Properties predicted by machine learning for possibly hypothetical materials (not calculations).

Compound; Symmetry; Method; Average volume per atom [Å³ per atom]
Hf7Mn12GaGePt7; P-6m2; ML-r²SCAN; 16.1
Hf3GeSe4S4; Pmma; ML-HSE06+D3; 21.9
IrTe8F5; P-1; ML-r²SCAN+rVV10; 23.9
SmCuW2O8; P-1; ML-r²SCAN; 13.1